Estimates for ideal, clean interfaces

At the ML-r2SCAN+rVV10 level, Pm-3m SrHg(110) on P6/mmm VB2(10-11) shows an interfacial work of separation of 2.05 J/m2.